| Formula | Space group | Method | G-modulus [GPa] |
|---|---|---|---|
| KBaRhMoO$_6$ | F$\bar{4}$3m | ML-r²SCAN+rVV10 | 105 |